Crystal & Space group & Case & Functional & Remark & Result \\
\hline
ordered BaGe$_{0.5}$Si$_{0.5}$ & Amm2, no. 38 & (111) surface & ML-r2SCAN+rVV10 & - & electron work function 2.47 eV \\
In$_5$Cu$_2$Sr$_4$ & P2/m, no. 10 & - & ML-r²SCAN & - & ħω_p 4.17 eV \\
Ba$_{0.5}$Pb$_{0.5}$ZrO$_3$/La$_{0.5}$Bi$_{0.5}$ScO$_3$ heterojunction, strained to PbSnO$_3$ (001) & - & - & an ML model of a dielectric-dependent hybrid with spin–orbit coupling & this method failed a lab check & conduction-band offset (La$_{0.5}$Bi$_{0.5}$ScO$_3$ minus Ba$_{0.5}$Pb$_{0.5}$ZrO$_3$) -0.22 eV \\
amorphous Si$_{0.23}$C$_{0.77}$ (2.417 g/cm3) & - & - & ML-r2SCAN+rVV10 & a learned potential made the glass & E 223 GPa \\